Machine-learning estimates for materials that may not exist.

| Crystal | Functional | Remark | E_c(second layer) - E_c(first layer) [eV] |
|---|---|---|---|
| PbSnO3/LaScO3 on Y0.5Bi0.5ScO3(001) | an ML model of a dielectric-dependent hybrid+SOC | this method failed a lab check | 2.58 |
| SrZrxSn1−xO3 (x = 0.25)/PbSnO3 interface (substrate: CaZr0.75Ti0.25O3(001)) | an ML model of a dielectric-dependent hybrid+SOC | this method failed a lab check | -1.26 |